ML estimates for known or invented materials (not simulated directly):

ML-r2SCAN with HSE06's shift run on amorphous Al10Ag90 (remark: a learned potential made the glass; this method failed a lab check) finished: estimated optical band gap Eg from the Tauc plot = 2.15 eV
ML-r²SCAN run on AlIrZr4 [I422, No. 97] finished: K0 = 127 GPa
ML-r2SCAN+rVV10 run on C13H9Cl2NO3S [P-1, No. 2] finished: electron effective mass m* = 8.0 m_0
ML-r²SCAN run on GaNiNb6 [Pmna, No. 53] finished: estimated VBM–CBM gap = 0.00 eV
ML-r2SCAN+rVV10 run on Cu2TlFCl2 [P21/m, No. 11] finished: hole eff. mass = 7.8 m_0
ML-r2SCAN+rVV10 run on amorphous Ba51Sb18Se31 (remark: a learned potential made the glass) finished: Young's modulus (Y) = 30.7 GPa
ML-r2SCAN+D3 run on amorphous Ge6Ga6Sb88 (remark: a learned potential made the glass) finished: estimated E_gap (excl. tail states) = 1.08 eV
ML-r2SCAN+rVV10 run on C6H7ClO3 [P212121, No. 19] finished: electron effective mass m* = 7.2 m_0
ML-r2SCAN+rVV10 run on amorphous Mo52Si48 oxynitride with 12% N (remark: a learned potential made the glass) finished: Young's modulus (Y) = 67 GPa
ML-r²SCAN run on GaBF4 [Pnma, No. 62] finished: hole eff. mass = 5.0 m_0
ML-r2SCAN+rVV10 run on amorphous Ga10In90 (remark: a learned potential made the glass) finished: Young's modulus (Y) = 38.8 GPa
ML-r²SCAN run on Sr2Ge3Si [Fmmm, No. 69] finished: G-modulus = 22.3 GPa
ML-HSE06 on a learned potential's paths run on MnMoO4 (manganese(II) molybdate) [Pnma, No. 62], V_{O} migration, ion charge: -2, path: the easiest finished: Em = 0.62 eV
ML-r2SCAN+rVV10 run on Pt2In2TiRb4S9 [P21/m, No. 11] finished: electron effective mass m* = 2.09 m_0
ML-r2SCAN with HSE06 band edges run on AlInO3 [P63/mmc, No. 194], Cr substitutional on In, in the growth that favours it most (remark: further charges may be stable) finished: defect formation energy at mid-gap = 0.48 eV
ML-r2SCAN+rVV10 run on amorphous W27In25Te48 (remark: a learned potential made the glass) finished: Young's modulus (Y) = 37.5 GPa
ML-r2SCAN, quasi-harmonic to first order run on InZn6Al [R3m, No. 160] finished: average linear CTE at 300 K (r2SCAN) = 23.9 ×10⁻⁶ K⁻¹
ML-r2SCAN+rVV10 run on Bi2Ga2SrBa [P-3m1, No. 164], (01-11) face finished: WF = 3.36 eV
ML-r²SCAN run on Ta [Im-3m], dilute Sn solute finished: E_sol relative to the pure solute element = -0.36 eV
ML-r²SCAN run on Bi2LiRb5 [P63/mmc, No. 194], (21-30) face, from the bulk band edges finished: ionization potential (IP) = 2.17 eV
ML-r²SCAN run on AuAg4La5 [P4/mmm, No. 123] finished: K0 = 58 GPa
an ML model of a dielectric-dependent hybrid + spin-orbit coupling run on SrZr0.5Ti0.5O3/NaTaO3, (001) orientation, at the in-plane lattice constant of La0.5Bi0.5In0.5Lu0.5O3 (remark: this method failed a lab check) finished: Ec(second layer) - Ec(first layer) = -0.54 eV
ML-r2SCAN with HSE06 band edges run on MgCa2Li4Si2N6 [C2/m, No. 12], Al substitutional on Si (remark: further charges may be stable) finished: ε(0/-1) − Ev = 0.86 eV
ML-r²SCAN run on Pd3Zn2 [Cmmm] finished: K0 = 162 GPa
ML-r2SCAN+rVV10 run on amorphous 47PbO–29BaO–24TeO2 (mol%) (remark: a learned potential made the glass) finished: energy of formation from the elements = -1.72 eV per atom
ML-r²SCAN run on Cd2Cr4Zn3Nb3 [P-6, No. 174] finished: ΔHf = 0.09 eV per atom
ML-r²SCAN run on largely disordered NiZr on amorphous HfO2 (remark: a learned potential made the glass; this method failed a lab check) finished: effective work function = 3.61 eV
ML-r2SCAN+rVV10 run on amorphous 83.7SnO2–12.8Al2O3–3.5Ta2O5 (mol%) (remark: a learned potential made the glass) finished: mass density (ρ) = 6.16 g/cm³
ML-r²SCAN run on La2BaSi6ON10 [P4bm, No. 100] finished: K0 = 159 GPa
ML-r2SCAN+rVV10 with HSE06 band edges run on monolayer MoSe2/1T-TaSe2 (remark: this method failed a lab check) finished: Ec − EF at the interface = 1.13 eV
ML-r2SCAN+rVV10 with HSE06 band edges run on P4/nmm SmSF(001) on R-3m KYS2(10-14) (remark: 4f levels left out) finished: Ev(film) - Ev(substrate) = -0.39 eV
ML-HSE06 run on amorphous Ge0.81Ta0.19O1.114N0.654 (remark: a learned potential made the glass) finished: estimated E_gap (incl. tail states) = 3.26 eV